Estimated by a model fitted to DFT

- Fm-3m InTe(100) on P42/mnm MoO2(001): ML-estimated r²SCAN+rVV10 interfacial work of separation 0.93 J/m2
- SrO(100) on top of TlBr(110): ML-estimated r²SCAN+rVV10 interfacial work of separation 0.49 J/m2
- B13C2(0001) on top of PrMg(111): ML-estimated r²SCAN+rVV10 interfacial work of separation 4.44 J/m2
- Ru(0001) on top of Ta2AlC(0001): ML-estimated r²SCAN+rVV10 interfacial work of separation 6.12 J/m2
- Ti(0001)/ReO3(110) (rhenium trioxide type) interface: ML-estimated r²SCAN+rVV10 (remark: this method has passed no lab check, and failed one on pairs that react) interfacial work of separation 5.16 J/m2
- ZnRh2O4(100) on top of HfPdSn(110): ML-estimated r²SCAN+rVV10 interfacial work of separation 3.36 J/m2
- AuSn(0001) on top of WSi2(110): ML-estimated r²SCAN+rVV10 interfacial work of separation 2.48 J/m2
- TlBiTe2(0001) on top of rhombohedral Al2O3(01-12): ML-estimated r²SCAN+rVV10 interfacial work of separation 0.4 J/m2
- Sr2Nb5O9(001) on top of LaB6(111): ML-estimated r²SCAN+rVV10 interfacial work of separation 0.99 J/m2
- Ni5Ge3(100) on top of YNiSb(110): ML-estimated r²SCAN+rVV10 (remark: this method failed a lab check: work of separation) interfacial work of separation 2.6 J/m2
- NiSb(10-10) on top of ZrSi2(010): ML-estimated r²SCAN+rVV10 interfacial work of separation 2.11 J/m2
- HfB12(100) on top of GeAsSe(001): ML-estimated r²SCAN+rVV10 (remark: this method failed a lab check: work of separation) interfacial work of separation 1.12 J/m2